Rough figures, taken from calculations and perturbed at random

{"formula": "wurtzite GaN", "sg": "P63mc", "case": "Zn on the Ga sublattice next to the Ga vacancy", "xc": "approximate HSE06", "remark": "Zn_Ga–v_Ga(0) can rearrange into a lower defect; the host may rearrange around Zn_Ga–v_Ga(0); Zn_Ga–v_Ga can rearrange into a lower defect", "complex binding energy, Zn_Ga(-1) + v_Ga(+1) → Zn_Ga–v_Ga(0) [eV]": 1.11}
{"formula": "β-Si3N4", "case": "magnesium in place of one silicon atom next to titanium substituting for silicon", "xc": "approximate HSE06", "remark": "some electrons of Mg_Si–Ti_Si(-3) may be the host's own", "stabilization energy of the pair in Mg_Si(-2) + Ti_Si(-1) → Mg_Si–Ti_Si(-3) [eV]": -1.16}